Estimates for ideal, clean interfaces

ML-predicted r²SCAN+rVV10 run on P6_3/m Nb3Se4 (10-10)/P-4m2 AlInAs2 (100) [zincblende (110)] (remark: this method failed a lab check: work of separation) finished: work of separation = 0.92 J/m²